# A fitted model's guesses for real and hypothetical materials

Crystal; Space group; Case; Method; Result
CdTe4; P3121; -; ML-r2SCAN and r2SCAN+rVV10; electronic permittivity 20.6
Sr3Fe2O6; I4/mmm; at 300 kelvin; ML-r2SCAN+U; isotopically pure lattice thermal conductivity 5.1 W/(m K)